Properties predicted by machine learning for materials that may not exist

CuGd$_{2}$Ge$_{2}$O$_{8}$ [Cm], (010) surface plane; an ML model of the study of adsorption in HSE06+D4 (starting from r²SCAN+rVV10's structures); ΔE_S* (HSE06+D4) 0.18 eV
C$_{14}$H$_{26}$CdN$_{2}$O$_{14}$Bi$_{2}$ [P$\bar{1}$]; ML-hybrid DFT (HSE06); predicted band-gap energy 4.96 eV